Surrogate-model predictions for possibly hypothetical materials (not first-principles results)

We ran ML-DFT (r2SCAN) on the Ta₄Ga₉Co₇Ge₁₄C(110) surface [P1, #1] and found that its work function is 4.56 eV.